Surrogate-model predictions (not first-principles results).

Ba4Ca2Mg2Ga5Sn in P-3m1 by ML-r2SCAN meta-GGA -> universal anisotropy factor A_U 0.23